Values estimated by a neural network

Within ML-r2SCAN meta-GGA, Mg$_6$Tc$_3$IrRu$_2$O$_{18}$ in P2$_1$, #4 is found to have an estimated band gap of 0.15 eV.
Within ML-r2SCAN meta-GGA, RbRa2IO6 in Fm-3m is found to have an estimated band gap of 3.41 eV.
InGa2Ge3TeSe2 in P4/m was studied in ML-r²SCAN+rVV10, where its estimated band gap equals 0.11 eV.
Within ML-r²SCAN+U+rVV10, MnV$_3$O$_{10}$ in P-4m2, #115 is found to have an estimated band gap of 0.21 eV.
Within ML-r²SCAN+rVV10, Cs$_3$CdGe$_3$Se$_{12}$ in P-1, #2 is found to have an estimated band gap of 1.53 eV.
Within ML-r²SCAN+rVV10, AgGa2As2 in Imm2 is found to have an estimated band gap of 0.00 eV.
Within ML-r2SCAN meta-GGA, Th2Pd2Sb in P4/mbm is found to have an estimated band gap of 0.00 eV.
Within ML-r2SCAN meta-GGA, TaNb$_6$Te in Pm-3, #200 is found to have an estimated band gap of 0.00 eV.